Within ML-r²SCAN+rVV10, non-crystalline La₀.₅₈Ca₀.₄₂O₁.₂₉ (remark: a learned potential made the glass) is found to have a Young's modulus E of 70 GPa.